A fitted model's guesses (not calculations)

- ScAu [Cmcm], neutral Au vacancy: ML-DFT (r2SCAN) net magnetic moment of the vacancy supercell relative to the pristine supercell 0.001 μ_B
- BaAl2Te2O2 [Pbcm]: ML-r2SCAN+rVV10 Debye temperature 251 K
- C4H12ZnO9 [No. 9]: ML-r2SCAN+U+rVV10 estimated hydrostatic deformation potential of the gap (dE_g/dlnV) 0.96 eV
- Ca5Mg6 [No. 71]: ML-DFT (r2SCAN) maximum ρλ over the transport axes 19.6 ×10⁻¹⁶ Ω m²